# Estimates from a network trained on simulations (not calculations)

ML-DFT (r2SCAN) run on Ca3Ga4Si2 (C2/m, No. 12) finished: longitudinal speed of sound = 5.63 km s⁻¹
ML-DFT (r2SCAN) run on In3ZnO (P6_3/m, No. 176) finished: longitudinal speed of sound = 3.05 km s⁻¹
ML-DFT (r2SCAN) run on Mn2CoPd (P2, No. 3) finished: longitudinal speed of sound = 5.16 km s⁻¹
ML-DFT (r2SCAN) run on SiBrCl2 (C2/m, No. 12) finished: longitudinal speed of sound = 2.33 km s⁻¹
ML-DFT (r2SCAN) run on Ca2Pd6B (R-3m, No. 166) finished: longitudinal speed of sound = 4.70 km s⁻¹
ML-DFT (r2SCAN) run on K2Cd(SeO3)2 (R-3m, No. 166) finished: longitudinal speed of sound = 4.40 km s⁻¹
ML-r2SCAN+U run on SrCa2Sb3O12 (P21/c) finished: longitudinal speed of sound = 5.58 km s⁻¹
ML-DFT (r2SCAN) run on CaMn2Ir9 (P4/mmm, No. 123) finished: longitudinal speed of sound = 4.77 km s⁻¹
ML-DFT (r2SCAN) run on SrNiPdGa (R3m, No. 160) finished: longitudinal speed of sound = 4.01 km s⁻¹
ML-DFT (r2SCAN) run on SrCaSn2S6 (Pmc2_1, No. 26) finished: longitudinal speed of sound = 4.93 km s⁻¹
ML-DFT (r2SCAN) run on SrMg5Ir2 (Pm, No. 6) finished: longitudinal speed of sound = 3.98 km s⁻¹
ML-DFT (r2SCAN) run on ZrTi3AlSi3Mo2 (P4/mmm) finished: longitudinal speed of sound = 7.10 km s⁻¹
ML-DFT (r2SCAN) run on V6CSb (Pm-3, No. 200) finished: longitudinal speed of sound = 7.05 km s⁻¹
ML-DFT (r2SCAN) run on Ca9NiSb12Pd6Rh6 (P-3m1) finished: longitudinal speed of sound = 4.35 km s⁻¹
ML-DFT (r2SCAN) run on La5Hg2Sb (I4/mcm, No. 140) finished: longitudinal speed of sound = 3.01 km s⁻¹
ML-DFT (r2SCAN) run on U2Pt2Cd (P4/mbm, No. 127) finished: longitudinal speed of sound = 3.29 km s⁻¹
ML-DFT (r2SCAN) run on Y3AuRh2 (P4/mmm, No. 123) finished: longitudinal speed of sound = 4.11 km s⁻¹
ML-DFT (r2SCAN) run on Sc2PdMnSi2 (P-4m2, No. 115) finished: longitudinal speed of sound = 6.29 km s⁻¹
ML-DFT (r2SCAN) run on CaFeAsO (P63mc) finished: longitudinal speed of sound = 4.99 km s⁻¹
ML-DFT (r2SCAN) run on Ca2NiSn2 (C2/m) finished: longitudinal speed of sound = 4.31 km s⁻¹
ML-DFT (r2SCAN) run on Sr2ZnTe3 (Pnma, No. 62) finished: longitudinal speed of sound = 3.32 km s⁻¹
ML-DFT (r2SCAN) run on Pd4Mg3B (R-3m, No. 166) finished: longitudinal speed of sound = 4.68 km s⁻¹
ML-r2SCAN+rVV10 run on Sc4SnAs2Se (P2/m, No. 10) finished: longitudinal speed of sound = 5.35 km s⁻¹
ML-r2SCAN+U run on NaPuO3 (Pnma, No. 62) finished: longitudinal speed of sound = 4.73 km s⁻¹